Rough figures, taken from calculations and perturbed at random.

Approximate HSE06 | the C–C complex (C_As–C_As) in aluminium arsenide | E_bind (EF at midgap, > 0 is attractive) | about -0.62 eV
The approximate PBE0 number for the E_bind ((Mg_Al-V_O)[-] formed from Mg_Al[-] + V_O[0], > 0 is attractive) of the Mg–vacancy complex (Mg_Al–V_O) in θ-aluminium oxide (C2/m, no. 12) is about 0.6 eV.
Q: What is the approximate PBE0 E_bind ((Ga_Hf-La_Zr)[0] formed from Ga_Hf[0] + La_Zr[0], > 0 is attractive) for the Ga–La complex (Ga_Hf–La_Zr) in ordered Hf₀.₅Zr₀.₅O₂ (Pc, no. 7, long-range-ordered alloy) (remark: the host may rearrange around Ga_Hf–La_Zr(0))? A: 1.2 eV.
Within approximate HSE06, the E_bind ((Ga_Si-Cuᵢ)[0] formed from Ga_Si[-] + Cuᵢ[+], > 0 is attractive) for Ga on Si's site next to interstitial Cu in α-quartz SiO2 (P3221) comes to 1.9 eV.
For the Zr–H complex (Zr_Y–Hᵢ) in cubic yttrium(III) oxide (Ia-3, no. 206), approximate PBE0 gives the E_bind ((Zr_Y-Hᵢ)[2-] formed from Zr_Y[-] + Hᵢ[-], > 0 is attractive) as 0.6 eV.
Going by approximate HSE06, the E_bind ((Be_Ga-Ti_Ga)[+] formed from Be_Ga[0] + Ti_Ga[+], > 0 is attractive) for the Be–Ti complex (Be_Ga–Ti_Ga) in monoclinic gallia should be about 0.2 eV.
What does approximate HSE06 give for the E_bind ((C_O-Fᵢ)[3+] formed from C_O[4+] + Fᵢ[-], > 0 is attractive) of C on O's site next to interstitial F in bixbyite In2O3 (Ia-3) (remark: C_O–F_i(+3) can rearrange into a lower defect; C_O–F_i(+3) may not be converged; the host may rearrange around C_O(+4); F_i can rearrange into a lower defect)? about 1.6 eV.
Result for the H–H complex (Hᵢ–Hᵢ) in gallium(III) phosphide, approximate HSE06 level, E_bind (EF at midgap, > 0 is attractive): about 1.97 eV.
Using approximate PBE0, we find that the E_bind ((Mg_Si-O_N)[0] formed from Mg_Si[-] + O_N[+], > 0 is attractive) for the Mg–O complex (Mg_Si–O_N) in β-trisilicon tetranitride is 1.71 eV.
